{"compound": "Mg8PdOs12CuAs12", "space_group": "Pm-3m", "method": "ML-r²SCAN", "largest atomic moment [μB]": 0.270}
{"compound": "RbBi2Ag3Se5 (rubidium bismuth silver selenide)", "space_group": "Cmcm", "method": "ML-HSE", "predicted least direct gap [eV]": 1.28}